# Predictions of a model fitted to DFT for real and hypothetical materials (not calculations)

When a (001)-oriented Zr2CrNiIr2Al2 surface (space group P-4m2, tetragonal) is calculated with ML-r2SCAN, the surface energy is 2.19 J/m². When BaEuRu2Ge2 (space group P4mm, tetragonal) is calculated with ML-r2SCAN, the plasma frequency is 1.87 eV.